In0.3125Al0.5Ga0.1875As/InAs on InP(001)
functional: ML-HSE06 + spin-orbit coupling
remark: this method failed a lab check
electron barrier from the first layer into the second: -0.72 eV

InSb0.375As0.625–GaSb heterointerface, (001) orientation, at the in-plane lattice constant of In0.5Ga0.5As
functional: ML-HSE06 + spin-orbit coupling
remark: this method failed a lab check
electron barrier from the first layer into the second: 0.84 eV

Al0.4375Ga0.5625As/InP on InP(001)
functional: ML-HSE06 + spin-orbit coupling
remark: this method failed a lab check
electron barrier from the first layer into the second: -0.34 eV

In0.4375Al0.5625As0.375Sb0.625–GaSb heterointerface, (001) orientation, at the in-plane lattice constant of InAs0.375P0.625
functional: ML-HSE06 + spin-orbit coupling
remark: this method failed a lab check
electron barrier from the first layer into the second: -0.01 eV

InP0.9375As0.0625–In0.6875Al0.1875Ga0.125As0.125P0.875 heterointerface, (001) orientation, at the in-plane lattice constant of InP
functional: ML-HSE06 + spin-orbit coupling
remark: this method failed a lab check
electron barrier from the first layer into the second: 0.24 eV

HgO–Ga0.8125In0.1875N heterointerface, (0001) orientation, at the in-plane lattice constant of Al0.5625Ga0.4375N
functional: ML-HSE06 + spin-orbit coupling
remark: this method failed a lab check
electron barrier from the first layer into the second: 0.71 eV

GaSb0.75As0.25–In0.375Al0.4375Ga0.1875As heterointerface, (001) orientation, at the in-plane lattice constant of Al0.6875Ga0.3125As0.625Sb0.375
functional: ML-HSE06 + spin-orbit coupling
remark: this method failed a lab check
electron barrier from the first layer into the second: -0.21 eV

Al0.1875Ga0.8125As/In0.125Ga0.875As0.8125P0.1875 on InP(110)
functional: ML-HSE06 + spin-orbit coupling
remark: this method failed a lab check
electron barrier from the first layer into the second: -0.14 eV